Neural-network predictions for materials that may not exist (not calculations).

Ba2PF in P-3m1, no. 164
functional: ML-r2SCAN
ΔE_f: -2.33 eV/atom

RbB4CN3 in Amm2, no. 38
functional: ML-r²SCAN+rVV10
ΔE_f: -0.99 eV/atom